Calculated results with some random noise added

{"formula": "cubic Y2O3", "sg": "Ia-3", "case": "interstitial O next to interstitial O", "xc": "approximate HSE06", "association energy for O_i(0) + O_i(+1) → O_i–O_i(+1) [eV]": 0.37}
{"formula": "β-Si3N4", "sg": "P63/m", "case": "C on the Si sublattice directly beside O at an interstitial site", "xc": "approximate HSE06", "remark": "C_Si–O_i(+2) can rearrange into a lower defect; C_Si–O_i can rearrange into a lower defect; the host may rearrange around C_Si–O_i(+2)", "Fermi-level-dependent binding energy at the valence band's top [eV]": 1.06}